Surrogate-model predictions (not first-principles results):

At the ML-r2SCAN, quasi-harmonic to first order level, UIrRu2 [Cmcm] shows an αV/3 at 300 K (r2SCAN) of 8 ×10⁻⁶ K⁻¹.
At the ML-r2SCAN level, Ag2CaGeS4 [I-4] shows an αV/3 at 300 K of 7 ×10⁻⁶ K⁻¹.
At the ML-r2SCAN level, Ba2SrGe3As6 [P3_2] shows an αV/3 at 300 K of 13 ×10⁻⁶ K⁻¹.
According to ML-r2SCAN, Mg2SiO4 [Pnma] has an αV/3 at 300 K of 9 ×10⁻⁶ K⁻¹.
According to ML-r2SCAN, Si3As [C2/m] has an αV/3 at 300 K of 5 ×10⁻⁶ K⁻¹.
At the ML-r2SCAN, quasi-harmonic to first order level, La3Si6N11 [P4bm] shows an αV/3 at 300 K (r2SCAN) of 4 ×10⁻⁶ K⁻¹.
At the ML-r2SCAN, quasi-harmonic to first order level, SrSi(BO3)2 [Ibam] shows an αV/3 at 300 K (r2SCAN) of 5 ×10⁻⁶ K⁻¹.
At the ML-r2SCAN, quasi-harmonic to first order level, RbY3Pt8 [R3m] shows an αV/3 at 300 K (r2SCAN) of 11 ×10⁻⁶ K⁻¹.
According to ML-r2SCAN+U, CoCO3 [R-3c] has an αV/3 at 300 K of 10 ×10⁻⁶ K⁻¹.
At the ML-r2SCAN, quasi-harmonic to first order level, CsB4O6 [R-3] shows an αV/3 at 300 K (r2SCAN) of 11 ×10⁻⁶ K⁻¹.
According to ML-r2SCAN+rVV10, quasi-harmonic to first order, Li26CuAs9 [P6_3/mcm] has an αV/3 at 300 K (r2SCAN) of 25 ×10⁻⁶ K⁻¹.
At the ML-r2SCAN, quasi-harmonic to first order level, Ti2Si2F7 [C2/m] shows an αV/3 at 300 K (r2SCAN) of 12 ×10⁻⁶ K⁻¹.